{"formula": "tetragonal LaCuOSe(102) with a cubic Ti2C(100) overlayer", "xc": "ML-r2SCAN+rVV10 with HSE06 band edges", "remark": "this method failed a lab check", "barrier height ΦBn [eV]": 1.20}
{"formula": "MgSbN2", "sg": "P2/c", "case": "(10-1) surface", "xc": "ML-r2SCAN", "surface energy per unit area [J/m^2]": 0.59}
{"formula": "Ba2Al2Co15", "sg": "No. 166", "xc": "ML-r2SCAN", "plasma frequency [eV]": 3.21}
{"formula": "KYHf3CN4", "sg": "No. 4", "case": "at a temperature of 300 K", "xc": "ML-r2SCAN", "κL (isotopically pure) [W m-1 K-1]": 11.5}
{"formula": "anti-PbCl2-type Cs2S(101) on cubic Ge(111)", "xc": "ML-r2SCAN+rVV10", "remark": "this method failed a lab check", "work of separation [J/m^2]": 0.72}
{"formula": "TlFeF5", "sg": "No. 2", "xc": "ML-r2SCAN+U+rVV10", "electron effective mass m* [m0]": 1.05}
{"formula": "Ag15As37Se48 glass", "xc": "ML-r2SCAN with HSE06's shift", "remark": "a learned potential made the glass; this method failed a lab check", "estimated Tauc gap [eV]": 0.99}
{"formula": "trigonal SrMg2As2(10-11) with a hexagonal ZrB2(11-20) overlayer", "xc": "ML-r2SCAN+rVV10 with HSE06 band edges", "remark": "this method failed a lab check", "barrier height ΦBn [eV]": 0.66}
{"formula": "InxGa1−xAs (x = 0.3125)/In0.125Al0.1875Ga0.6875As interface (substrate: GaAs(001))", "xc": "ML-HSE06+SOC", "remark": "this method failed a lab check", "conduction band offset of In0.125Al0.1875Ga0.6875As with respect to In0.3125Ga0.6875As [eV]": 0.33}
{"formula": "Si0.7Al0.18P0.12O1.97 glass", "xc": "ML-r2SCAN with HSE06's shift", "remark": "a learned potential made the glass; this method failed a lab check", "estimated Tauc gap [eV]": 7.28}
{"formula": "ZrSc2Ti4CdS9", "sg": "No. 157", "xc": "ML-r2SCAN", "bulk modulus K [GPa]": 86}
{"formula": "(02-21) NdW6Te8 surface", "sg": "No. 148", "xc": "ML-r2SCAN", "vacuum work function [eV]": 4.73}